Calculated results with some random noise added

monoclinic ZrO2, Cl_O-La_Zr pair | approximate HSE06 | ε(+4/+2) − E_V 0.47 eV